Rough figures, taken from calculations and perturbed at random

- monoclinic HfO2 (P21/c), N on O's site next to Y on Hf's site: approximate HSE06 binding energy Eb for neutral pair from neutral constituents (isolated defects minus complex) 1 eV